Predictions of a model fitted to DFT for known or invented materials (not calculations):

crystal; symmetry; system; functional; result
FeNiAl2; Fm-3m; neutral Fe vacancy, Fe-rich; ML-DFT (r2SCAN); defect formation enthalpy ΔHf 0.33 eV
monoclinic ordered Cs0.75Rb0.25Sr2Ir3; P21/m; -; ML-DFT (r2SCAN); estimated bandgap energy 0.00 eV